Every entry in this file is a machine-learned estimate of what the listed functional would return, not a calculated or measured result. Some random noise has been added.

System: a single Bi atom replacing C and Bi substituting for Si side by side in 4H-SiC; functional: ML-estimated HSE06; binding energy (separated minus paired, all defects neutral): about -0.2 eV.
For a single Cl interstitial added to the PV complex in germanium, the ML-estimated HSE06 interstitial trapping energy (energy before capture minus energy after, neutral charge states throughout) is about 2.8 eV.
ML-estimated HSE06 predicts the pair stabilization energy (energy saved by combining two neutral defects into a neutral complex) for a defect pair in zinc-blende ZnS with an extra Zn atom between lattice sites next to one Pd atom in place of a host Zn atom to be 3.1 eV.
The relaxed work of adhesion obtained with ML-estimated r2SCAN+rVV10 for an overlayer of CuZn(110) on CuAl2-type Ni2B(101) with N at 3.1 atoms per nm² at the buried interface (remark: this method has passed no lab check, and failed one on pairs that react) is 2.6 J/m2.
With the ML-estimated HSE06 functional, the pair binding strength (energy by which the neutral pair lies below its separate neutral constituents) for the 1NN complex of Si at a site normally held by Zr with an interstitial Ta atom in monoclinic ZrO2 works out to about 3.0 eV.
